Mg2GeO4(111)/hexagonal MoTe2(0001), fit 2; ML-r²SCAN+rVV10 with HSE06 band edges; valence band offset Ev(film) − Ev(substrate): -2.83 eV